cesium tin(IV) bromide (Cs2SnBr6) in Fm-3m by ML-r2SCAN+rVV10 => electron effective mass 0.4 mₑ
As20H12N2O2 in P-1 by ML-r2SCAN+rVV10 => electron effective mass 1.0 mₑ
CdLu2Se4 in Imma by ML-r2SCAN+rVV10 => electron effective mass 0.3 mₑ
SrGeH4 in P2_1 by ML-r2SCAN+rVV10 => electron effective mass 0.5 mₑ